Task: estimate the ML-r2SCAN+rVV10 result for amorphous Ta69Hf31 oxide (remark: a learned potential made the glass).
Answer: formation energy -3.2 eV atom⁻¹

Q: What does ML-r2SCAN give for Ga9Sb7Se9 (P3)?
A: The clamped-ion permittivity ε_∞ computed with the r2SCAN functional is 9.